{"formula": "ZnS0.5Te0.5/Zn0.375Mg0.625Se on InP(001)", "xc": "ML-HSE06 + SOC", "predicted Eg(second layer) [eV]": 2.91}